At the ML-HSE level, the (10-10) surface of Fe2Al4O9 (P-3c1) (from the bulk band edges) shows an ionisation energy of 7.53 eV.
At the ML-HSE level, the (100) facet of La₂SnO₅ (Pnma, #62) (from the bulk band edges) shows an ionisation energy of 6.04 eV.
At the ML-r²SCAN level, the (101) facet of Ho(TeO₃)Cl (Pnma, #62) (from the bulk band edges) (remark: 4f levels left out) shows an ionisation energy of 7.74 eV.
According to ML-r²SCAN, the (10-11) facet of indium formate (P6₃, #173) (from the bulk band edges) has an ionisation energy of 7.72 eV.
According to ML-HSE, the (001) facet of KB₃Se₅ (P2₁2₁2, #18) (from the bulk band edges) has an ionisation energy of 5.26 eV.
At the ML-HSE level, the (010) surface of RbCOLi4H (P-1) (from the bulk band edges) shows an ionisation energy of 2.76 eV.
According to ML-r²SCAN, the (211) surface of Li3UN3 (Pm-3m) (from the bulk band edges) has an ionisation energy of 3.35 eV.
According to ML-HSE, the (0001) surface of CaMgSe2 (R3m) (from the bulk band edges) has an ionisation energy of 5.85 eV.